Machine-learning estimates, not calculations

When a P6_3/mmc Na3Sb(10-10)/Pnma YScO3(110) junction is calculated with estimated r²SCAN+rVV10, the work of separation is 1.1 J/m².
When an Im-3m W(100)/R-3m RbNdS2(10-11) junction is calculated with estimated r²SCAN+rVV10 (remark: this method failed a lab check: work of separation), the work of separation is 1.1 J/m².
When a Fm-3m Pb(110)/C2/c BiVO4(010) junction is calculated with estimated r²SCAN+rVV10 (remark: this method failed a lab check: work of separation), the work of separation is 0.6 J/m².
When Pm-3m Ba3SnO(100) on Pnma NaMgF3(101) is calculated with estimated r²SCAN+rVV10 (remark: this method failed a lab check: work of separation), the work of separation is 1.2 J/m².
When a Cmcm YGe(111)/Pm-3m CuAu3(100) junction is calculated with estimated r²SCAN+rVV10, the work of separation is 2.5 J/m².
We ran estimated r²SCAN+rVV10 on an I4/mcm Pt3Ge(101)/Pm-3m PaIr3(100) junction and found that its work of separation is 3.8 J/m².
When a C2/m NbTe2(20-1)/P2_1/m V2O5(001) junction is calculated with estimated r²SCAN+rVV10 (remark: this method failed a lab check: work of separation), the work of separation is 0.3 J/m².
We ran estimated r²SCAN+rVV10 on a Pbcn Rh2S3(100)/P6_3mc InN(11-20) junction and found that its work of separation is 1.8 J/m².